{"compound": "Ca9Mg6USi3N16", "space_group": "#147", "method": "ML-DFT-r2SCAN", "energy separation ΔE to the next valence band [eV]": 0.030}
{"compound": "Cs2TeS4", "space_group": "C2/m", "method": "ML-r²SCAN+rVV10", "energy separation ΔE to the next valence band [eV]": 0.321}
{"compound": "Pd(C2H6N2S)(CN)", "space_group": "#2", "method": "ML-r²SCAN+rVV10", "energy separation ΔE to the next valence band [eV]": 0.274}
{"compound": "Sr2CaI6", "space_group": "#1", "method": "ML-r²SCAN+rVV10", "energy separation ΔE to the next valence band [eV]": 0.066}
{"compound": "RbNaTl2Br4", "space_group": "#10", "method": "ML-r²SCAN+rVV10", "energy separation ΔE to the next valence band [eV]": 0.489}
{"compound": "LuAl7O12", "space_group": "#24", "method": "ML-DFT-r2SCAN", "energy separation ΔE to the next valence band [eV]": 0.011}
{"compound": "Sr4PtBO3N", "space_group": "Imm2", "method": "ML-r²SCAN+rVV10", "energy separation ΔE to the next valence band [eV]": 0.611}
{"compound": "Zn2YTaO6", "space_group": "#35", "method": "ML-DFT-r2SCAN", "energy separation ΔE to the next valence band [eV]": 0.064}
{"compound": "CaMgPF", "space_group": "#129", "method": "ML-DFT-r2SCAN", "energy separation ΔE to the next valence band [eV]": 0.000}
{"compound": "GaAl2S3", "space_group": "#12", "method": "ML-r²SCAN+rVV10", "energy separation ΔE to the next valence band [eV]": 0.504}
{"compound": "CdPdO2", "space_group": "#2", "method": "ML-DFT-r2SCAN", "energy separation ΔE to the next valence band [eV]": 0.593}
{"compound": "BaCaTeMoPd2O12", "space_group": "P312", "method": "ML-DFT-r2SCAN", "energy separation ΔE to the next valence band [eV]": 0.093}
{"compound": "Ga2In2GeO8", "space_group": "#12", "method": "ML-DFT-r2SCAN", "energy separation ΔE to the next valence band [eV]": 0.089}
{"compound": "NaHf2NpO6", "space_group": "#14", "method": "ML-DFT-r2SCAN", "energy separation ΔE to the next valence band [eV]": 0.000}
{"compound": "Yb2Ti6Sn3O18", "space_group": "#146", "method": "ML-DFT-r2SCAN", "energy separation ΔE to the next valence band [eV]": 0.367}
{"compound": "K2PdCl6", "space_group": "#1", "method": "ML-r²SCAN+rVV10", "energy separation ΔE to the next valence band [eV]": 0.035}